Estimates for ideal, clean interfaces

| formula | functional | remark | result |
|---|---|---|---|
| Cmcm YGe3(010) on F-43m ScPtSb(100) | surrogate r²SCAN+rVV10 | this method failed a lab check: work of separation | work of interfacial separation 2.03 J m-2 |
| VSi2(0001) (C40 type)–Li(110) interface | surrogate r²SCAN+rVV10 | this method has passed no lab check, and failed one on pairs that react | work of separation (WoS) 1.8 J m-2 |
| rhombohedral Bi2Te2Se(0001)/hexagonal BaAgSb(0001) interface | surrogate r²SCAN+rVV10 | - | work of interfacial separation 0.46 J m-2 |
| tetragonal MgF2(110)/cubic Rb2PtCl6(100) interface | surrogate r²SCAN+rVV10 | - | work of interfacial separation 0.18 J m-2 |